Machine-learning estimates, not calculations

{"formula": "cubic InP", "sg": "F-43m", "case": "N on P's site next to interstitial F", "xc": "estimated HSE06", "remark": "shallow levels aren't counted", "transition level for +1/-1 relative to the VBM [eV]": 0.46}
{"formula": "C", "sg": "Fd-3m", "case": "extra, interstitial H atom paired with an extra, interstitial N atom", "xc": "ML-estimated HSE06", "remark": "shallow levels aren't counted", "energy of the 0/-1 transition above the valence band top [eV]": 4.67}
{"formula": "ZB GaAs", "case": "complex of Ga substituting for As and Na in place of one Ga atom", "xc": "ML-estimated HSE06", "remark": "shallow levels aren't counted", "+2/+1 level, VBM-referenced [eV]": 0.06}
{"formula": "rutile GeO2", "sg": "P42/mnm", "case": "complex of As replacing a Ge atom and Ca at a Ge site", "xc": "surrogate HSE06", "remark": "shallow levels aren't counted", "transition level above valence band (+2/+1) [eV]": 0.01}
{"formula": "α-quartz SiO2", "sg": "P3221", "case": "substitutional Y on the Si sublattice next to the O vacancy", "xc": "surrogate HSE06", "remark": "shallow levels aren't counted", "location of ε(+2/+1) above the valence band edge [eV]": 0.04}
{"formula": "c-BN", "case": "Ga substituting for B next to a missing N atom", "xc": "ML-predicted HSE06", "remark": "shallow levels aren't counted", "transition level above valence band (+1/0) [eV]": 3.57}
{"formula": "polar orthorhombic HfO2", "case": "Al_Hf-Se_O pair", "xc": "surrogate HSE06", "remark": "shallow levels aren't counted", "energy of the +1/-1 transition above the valence band top [eV]": 2.18}
{"formula": "ceria (CeO2)", "case": "interstitial F atom paired with the Al-on-Ce substitution at nearest-neighbour distance", "xc": "ML-HSE06", "remark": "shallow levels aren't counted", "thermodynamic charge transition level (0/-2) from the valence band [eV]": 1.49}
{"formula": "SiGe, ordered as zinc blende (the real alloy is random)", "case": "gold replacing a silicon atom paired with substitutional sulfur on the silicon sublattice", "xc": "surrogate HSE06", "remark": "shallow levels aren't counted", "+1/0 thermodynamic level (from VBM) [eV]": 0.37}
{"formula": "theta-Al2O3", "case": "complex of Mg at a site normally held by Al and a single Fe atom replacing Al at nearest-neighbour separation", "xc": "surrogate HSE06", "remark": "shallow levels aren't counted", "transition level above valence band (-1/-2) [eV]": 4.53}
{"formula": "rock-salt MgO", "case": "one As atom in place of a host O atom and substitutional Na on the Mg site side by side", "xc": "estimated HSE06", "remark": "shallow levels aren't counted", "transition level for +4/+3 relative to the VBM [eV]": 0.85}
{"formula": "tetragonal SrTiO3", "sg": "I4/mcm", "case": "Na on Sr's site next to interstitial Co", "xc": "ML-predicted HSE06", "remark": "shallow levels aren't counted", "(+1/0) level measured from the valence band maximum [eV]": 2.27}
{"formula": "wurtzite GaN", "case": "substitutional Ti on the Ga sublattice beside Ca in place of one Ga atom", "xc": "ML-estimated HSE06", "remark": "shallow levels aren't counted", "energy of the +1/0 transition above the valence band top [eV]": 0.13}
{"formula": "monoclinic Ga2O3", "case": "Se on O's site next to Zr on Ga's site", "xc": "surrogate HSE06", "remark": "shallow levels aren't counted", "location of ε(+3/+1) above the valence band edge [eV]": 1.13}
{"formula": "A-type La2O3", "case": "nearest-neighbor pair of an O_La substitution and Fe on the La site", "xc": "ML-estimated HSE06", "remark": "shallow levels aren't counted", "transition level above valence band (0/-1) [eV]": 2.66}
{"formula": "HfZrO4", "sg": "Pc", "case": "Y-on-Hf substitution and interstitial K side by side, an ordered alloy", "xc": "surrogate HSE06", "remark": "shallow levels aren't counted", "position of the 0/-2 level above the VBM [eV]": 5.41}